Neural-network predictions for materials that may not exist.

Within ML-HSE06, RhSc5Se8 (Immm, no. 71) is found to have an estimated energy band gap of 0.76 eV.
Within ML-r2SCAN, the (100) Fe7Ge6Zr4 surface (Im-3m, no. 229) is found to have a specific surface energy of 1.99 J m-2.
Within ML-r2SCAN+rVV10, a neutral N vacancy in C14H13N3O6 (P2_1, no. 4) (at the N-rich extreme) is found to have an E_form of 0.94 eV.
the (100) CaMgO2 surface (P2_1/c, no. 14) (from the bulk band edges) was studied in ML-r2SCAN, where its IP equals 5.25 eV.
Within ML-r2SCAN, O8VYZr2 (I-42m, no. 121) is found to have a K0 of 182 GPa.
the (001) Ba2SnTe4 surface (P2_1/m, no. 11) (from the bulk band edges) was studied in ML-r2SCAN+rVV10, where its IP equals 3.84 eV.
A neutral Al vacancy in AlC9NNd2Sr3 (C2/m, no. 12) (at the Al-rich extreme) was studied in ML-r2SCAN+rVV10, where its E_form equals 2.87 eV.
Within ML-r2SCAN, Na4La2Al21Zn3 (P4mm) is found to have a plasma energy of 4.06 eV.
Al2As3H12N3O12 (Fdd2, no. 43) was studied in ML-r2SCAN, where its mh* equals 13.4 m0.
Within ML-r2SCAN+rVV10 with HSE06 band edges, the Pt3Sn (111)–MoS2 monolayer interface (remark: this method failed a lab check) is found to have a φBn of 0.69 eV.
ZnNi on amorphous HfO2 was studied in ML-r2SCAN (remark: a learned potential made the glass; this method failed a lab check), where its effective work function equals 3.87 eV.
C2H6NaO3PSe (P2_1/c, no. 14) was studied in ML-HSE06, where its estimated energy band gap equals 5.11 eV.